Sr10Mg2Sc8Zn6Ru (I4/mcm, no. 140) by ML-r²SCAN → plasma energy ħω_p 1.6 eV
Sc5FeSi4 (P4/mmm) by ML-r²SCAN → plasma energy ħω_p 3.1 eV
Li2NbH6 (P-62m, no. 189) by ML-r²SCAN → plasma energy ħω_p 2.5 eV
Sc3WPtGa3Ge (P-6, no. 174) by ML-r²SCAN → plasma energy ħω_p 2.4 eV